Estimates, from a fitted model

Columns: ML-estimated forbidden gap [electronvolts]; ML-estimated bulk modulus B [GPa]; ML-estimated Debye temperature [K]; ML-estimated thermal conductivity [W/(cm K)]
FeZnGeSe4 (Ama2) = 1.48, 43, 236, 0.0189
NdSc0.03Cr0.97S3 = 1.15, 100, 360, 0.0167
B0.6Al0.4N (Fm-3m) = 5.53, 260, 1127, 0.405
NaP2I3O13 = 4.15, 36, 293, 0.0128
K5DyW4O16 = 4.42, 41, 269, 0.0142
TlSnAs3S6 = 1.80, 22, 196, 0.0084
Si2.25C0.75N4 = 5.43, 130, 681, 0.163
Pb4ZnS5 = 1.56, 41, 190, 0.0070
Ba2TmSbO6 = 4.32, 150, 459, 0.0377
AgScSe2 = 1.35, 61, 216, 0.0108
Sn0.83Ca0.17Se (Fm-3m) = 0.62, 50, 216, 0.0095
Ca0.5Sr0.5O = 6.12, 100, 506, 0.082
CrAg2I5 = 1.12, 18, 113, 0.00422
Na3NiGe2B5O14 = 4.22, 90, 579, 0.0328
Rb2Cd2AgI7 = 3.01, 12, 102, 0.00267
Tl0.9Cs0.1BiSCl2 = 1.83, 29, 154, 0.00397